Estimated by a model fitted to DFT

1. YF3 (Pnma), Ge migration by the interstitial mechanism, orthorhombic, charge -2: ML-estimated HSE06 hybrid DFT migration barrier 0.94 eV
2. zinc-blende gallium arsenide, N–Ag complex (N_i–Ag_Ga): ML-predicted HSE06 hybrid DFT (remark: shallow levels aren't counted) transition level above valence band (0/-1) 0.25 eV
3. ferroelectric orthorhombic hafnium oxide, Lu–Al complex (Lu_Hf–Al_Hf): surrogate HSE06 hybrid DFT binding energy (positive if they attract) (Fermi level at mid-gap) -0.04 eV
4. germanium-I, C–Ag complex (C_Ge–Ag_Ge): ML-predicted HSE06 hybrid DFT binding energy (positive if they attract) (Ag_Ge(-2) + C_Ge(0) → Ag_Ge–C_Ge(-2)) 0.63 eV
5. diamond cubic Si (Fd-3m), Sn on Si's site next to interstitial Mn: ML-HSE06 hybrid DFT (remark: shallow levels aren't counted) transition level above valence band (+1/0) 1.03 eV
6. β-silicon nitride, C_i diffusion, q = +2: ML-r2SCAN meta-GGA migration barrier 0.96 eV
7. zinc-blende cadmium telluride (F-43m), As–Ag complex (As_Cd–Ag_Cd): ML-estimated HSE06 hybrid DFT binding energy (positive if they attract) (between neutral defects) 1.4 eV
8. 2H-molybdenum disulfide, Ti–Al complex (Ti_Mo–Al_Mo): estimated HSE06 hybrid DFT binding energy (positive if they attract) (Fermi level at the conduction band's bottom) -1.66 eV
9. wurtzite gallium nitride (P63mc), vacancy–Li complex (Va_Ga–Li_Ga): surrogate HSE06 hybrid DFT (remark: shallow levels aren't counted) transition level above valence band (0/-1) 1.27 eV
10. monoclinic zirconia (P21/c), Cr–Mn complex (Cr_i–Mn_Zr): ML-estimated HSE06 hybrid DFT binding energy (positive if they attract) (Mn_Zr(-2) + Cr_i(-1) → Mn_Zr–Cr_i(-3)) 0.58 eV
11. 4H-silicon carbide (P63mc), Sb–O complex (Sb_C–O_Si): surrogate HSE06 hybrid DFT (remark: shallow levels aren't counted) transition level above valence band (+3/+2) 0.02 eV
12. InGaZnO4 (P2/m), P on In's site next to Sn on Ga's site, an ordered alloy: ML-predicted HSE06 hybrid DFT binding energy (positive if they attract) (P_In(0) + Sn_Ga(+1) → P_In–Sn_Ga(+1)) 0.24 eV
13. alpha-alumina, Sc–Cu complex (Sc_Al–Cu_Al): estimated HSE06 hybrid DFT (remark: shallow levels aren't counted) transition level above valence band (-1/-2) 3.9 eV
14. cubic boron arsenide (F-43m), vanadium interstitial defect neighboring a vacant B site: estimated HSE06 hybrid DFT binding energy (positive if they attract) (Fermi level at the conduction band's bottom) 2.56 eV
15. B1 magnesium oxide, C–B complex (C_O–B_Mg): ML-estimated HSE06 hybrid DFT binding energy (positive if they attract) (between neutral defects) 4.82 eV
16. zircon-type ZrSiO4, H–Mg complex (H_i–Mg_Zr): estimated HSE06 hybrid DFT binding energy (positive if they attract) (Mg_Zr(-2) + H_i(+1) → Mg_Zr–H_i(-1)) 1.36 eV
17. Si2N2O (Cmc21), S migration by the interstitial mechanism, orthorhombic, charge +2: ML-predicted r2SCAN meta-GGA migration barrier 1.04 eV
18. bromellite (beryllium oxide), Lu–C complex (Lu_Be–C_O): surrogate HSE06 hybrid DFT binding energy (positive if they attract) (Fermi level at mid-gap) 2.56 eV
19. alpha-quartz germanium dioxide, S–Mn complex (S_O–Mn_Ge): ML-predicted HSE06 hybrid DFT (remark: shallow levels aren't counted) transition level above valence band (+3/+2) 0.78 eV
20. rhombohedral lanthanum aluminate, Ni–H complex (Ni_i–H_i): ML-HSE06 hybrid DFT binding energy (positive if they attract) (H_i(-1) + Ni_i(0) → H_i–Ni_i(-1)) 0.46 eV
21. HfZrO4 (Pc), Ga on O's site next to Re on Zr's site, an ordered alloy: ML-estimated HSE06 hybrid DFT (remark: shallow levels aren't counted) transition level above valence band (+6/+4) 2.14 eV
22. C (Fd-3m), B on C's site next to a vacancy of C: estimated HSE06 hybrid DFT binding energy (positive if they attract) (between neutral defects) 3.88 eV
23. cuprite (cuprous oxide), Y–Na complex (Y_Cu–Na_Cu): ML-HSE06 hybrid DFT binding energy (positive if they attract) (Fermi level at the valence band's top) 0.23 eV
24. w-aluminum nitride, vacancy–Ba complex (Va_N–Ba_Al): ML-predicted HSE06 hybrid DFT (remark: shallow levels aren't counted) transition level below conduction band (0/-1) 0.93 eV